Machine-learning estimates, not calculations

| Compound | Symmetry | System | Theory | Result |
|---|---|---|---|---|
| silicon | - | Co_i-Ni_i pair | ML-estimated HSE06 | binding energy (positive if they attract) (Co_i(0) + Ni_i(0) → Co_i–Ni_i(0)) 0.18 eV |
| 3C-silicon carbide | F-43m | complex of vanadium in an interstitial position and a Sb atom occupying a C lattice site | ML-estimated DFT-HSE06 | binding energy ((Sb_C-vanadium_i)⁺³ from Sb_C⁺¹ + vanadium_i⁺², positive if bound) -0.63 eV |
| θ-Al2O3 | - | Hf on Al's site next to interstitial Be | surrogate HSE06 | binding energy of the complex formed via Hf_Al(-1) + Be_i(0) → Hf_Al–Be_i(-1) 1.03 eV |
| β-Ga2O3 | - | Cl interstitial with H at an interstitial site as its nearest neighbour | ML-estimated HSE06 | binding energy associated with Cl_i(+1) + H_i(+1) → Cl_i–H_i(+2) -0.03 eV |